Properties predicted by machine learning for materials that may not exist (not simulated directly).

hexagonal Ti<sub>2</sub>AlSi in P6<sub>3</sub>/mmc | ML-r2SCAN meta-GGA | formation energy: -0.57 eV/atom
Pnma PdSi(101) on I4/mmm Rb2HgO2(001) | ML-r²SCAN+rVV10 (remark: this method failed a lab check) | interfacial work of separation: 0.40 J/m^2
monoclinic Cu<sub>4</sub>MgO<sub>3</sub> in C2/c | ML-r2SCAN meta-GGA | predicted band gap: 0.66 eV
hexagonal Al<sub>4</sub>GeC<sub>4</sub> in P6<sub>3</sub>mc, aluminum vacancy diffusion, ion charge: 3, path: the easiest | ML-r²SCAN on a learned potential's paths | migration energy ΔE<sub>m</sub>: 1.35 eV
KAgSnTe2 in Pnma | ML-r²SCAN+rVV10 | electron band mass: 0.32 mₑ
BaP2TeS8 in R-3, (0001) surface | ML-r2SCAN meta-GGA | specific surface energy: 0.12 J/m^2
triclinic C<sub>18</sub>H<sub>8</sub>FeF<sub>4</sub>N<sub>2</sub>O<sub>4</sub> in P-1 | ML-HSE06 hybrid DFT | predicted band gap: 2.89 eV
GaN (000-1) covered by PtSi | ML-r2SCAN meta-GGA | areal energy density of the interface: 1.09 J/m^2
tetragonal Zr<sub>4</sub>AlP in I422 | ML-r2SCAN meta-GGA | shear modulus: 82 GPa
hexagonal Ti<sub>6</sub>C<sub>4</sub>As in P6<sub>3</sub>/mmc | ML-r2SCAN meta-GGA | formation energy: -0.98 eV/atom
GaAs/Si<sub>0.0625</sub>Ge<sub>0.84375</sub>Sn<sub>0.09375</sub>, coherently strained to (001)-oriented Sn<sub>0.21875</sub>Ge<sub>0.78125</sub> | ML-HSE06 + SOC (remark: this method failed a lab check) | conduction-band edge of Si<sub>0.0625</sub>Ge<sub>0.84375</sub>Sn<sub>0.09375</sub> above that of GaAs: -0.07 eV
orthorhombic Hf<sub>8</sub>Ga<sub>2</sub>Sn in Immm | ML-r2SCAN meta-GGA | bare plasma frequency ω<sub>pl</sub>: 2.60 eV